Machine-learning estimates, not calculations

crystal, theory, remark, work of separation [J/m²]
Cmcm Nb2B3(010) on P4/mmm FeNi(001), ML-estimated r2SCAN+rVV10, -, 4.14
film of TiSb2 (110) (I4/mcm) on MgF2 (100) (P42/mnm), ML-estimated r2SCAN+rVV10, this method failed a lab check: work of separation, 0.84
C2/m NbAs2(10-1) on P63/mmc Mo2GaC(10-12), ML-estimated r2SCAN+rVV10, -, 2.04
film of MoO2 (001) (P42/mnm) on K2HgO2 (001) (I4/mmm), ML-estimated r2SCAN+rVV10, this method failed a lab check: work of separation, 0.79
film of Re (0001) (P63/mmc) on Li2AgSb (110) (F-43m), ML-estimated r2SCAN+rVV10, this method failed a lab check: work of separation, 2.21
film of YNi2 (111) (Fd-3m) on BaPd (010) (Cmcm), ML-estimated r2SCAN+rVV10, -, 1.72
film of Nb3Au (111) (Pm-3n) on La (111) (Fm-3m), ML-estimated r2SCAN+rVV10, -, 2.94
film of BiTi8O7 (010) (Cmmm) on AgCu2PS4 (010) (Pmn21), ML-estimated r2SCAN+rVV10, this method failed a lab check: work of separation, 1.12